# Surrogate-model predictions for materials that may not exist (not simulated directly)

ML-r2SCAN run on In3 Rh3 Ti2 (Pmmm) finished: formation energy = -0.55 eV/atom
ML-r2SCAN run on Au8 Ga3 Ti4 Zn6 (C2/m) finished: formation energy = -0.32 eV/atom
ML-r2SCAN run on Bi6 Br2 I1 O12 Y3 (P1) finished: formation energy = -2.05 eV/atom
ML-r2SCAN+rVV10 run on Bi2 Cu4 O1 (P21) finished: formation energy = -0.19 eV/atom
ML-r2SCAN+rVV10 run on KLuGeS4 (Pmmn) finished: formation energy = -1.44 eV/atom
ML-r2SCAN run on Na1 Nb2 V6 (P21/m) finished: formation energy = 0.15 eV/atom
ML-r2SCAN+rVV10 run on Ba2 O7 Sr2 (Pmma) finished: formation energy = -2.28 eV/atom
ML-HSE06 run on CaDy2Te4 (I-42d) finished: formation energy = -1.66 eV/atom
ML-r2SCAN+U run on RbCu3Ni3Sc(P2O7)4 (P1) finished: formation energy = -2.22 eV/atom
ML-r2SCAN+U run on Ga2CuRuO6 (P-1) finished: formation energy = -1.53 eV/atom
ML-r2SCAN run on Cr1 Na6 O6 (R-3m) finished: formation energy = -1.68 eV/atom
ML-HSE06+D3 run on CuScAuSiTe4 (I-4) finished: formation energy = -0.39 eV/atom
ML-r2SCAN run on Al3 Co1 Ge2 Zn3 (Fmm2) finished: formation energy = -0.02 eV/atom
ML-r2SCAN run on Hf8 In4 N5 (P-3m1) finished: formation energy = -1.25 eV/atom
ML-r2SCAN run on Ca7 O32 Zn1 Zr12 (Cm) finished: formation energy = -3.50 eV/atom
ML-r2SCAN run on Cs1 Hf5 N6 (P-6m2) finished: formation energy = -1.70 eV/atom